triclinic AlNi2GeO6 (P1); ML-r²SCAN+U shifted to the HSE06 gap; energy at which direct absorption first reaches 1 per micrometre 2.2 eV